The (0001) surface of LaMnPO [P3] (from the bulk band edges) was studied in ML-DFT-HSE06, where its E_vac − E_VBM equals 3.59 eV.
the CdSe/Cd0.875Mg0.125S0.4375Se0.5625 heterojunction, pseudomorphic on Zn0.125Cd0.875Se(001) was studied in ML-HSE06 with spin–orbit coupling (remark: this method failed a lab check), where its CBO (Cd0.875Mg0.125S0.4375Se0.5625 − CdSe) equals 0.20 eV.
amorphous Sb53Se40As7 was studied in ML-DFT-r2SCAN (remark: a learned potential made the glass), where its total dielectric constant (electronic + ionic) equals 34.8.
Within ML-DFT-r2SCAN, a Zr3Ag/Al2O3 gate stack (remark: a learned potential made the glass) is found to have a rigid work of separation of 2.52 J/m^2.
Within ML-DFT-r2SCAN, cubic Sc2AgGa [Fm-3m] is found to have a bare plasma frequency ωpl of 3.44 eV.
amorphous Co70Ti16B14 was studied in ML-DFT-r2SCAN (remark: a learned potential made the glass; the modulus is about 15% above a fully relaxed glass's), where its tensile modulus equals 165 GPa.
Within ML-r²SCAN+rVV10, rhombohedral TlBiS2(10-14) deposited on cubic InP(111)A, fit 4 (remark: this method failed a lab check) is found to have a separation work of 0.87 J/m^2.
Zr6FeAl2 in contact with In2AsP(001) was studied in ML-r²SCAN with HSE06 band edges (remark: this method failed a lab check), where its φBn equals -0.13 eV.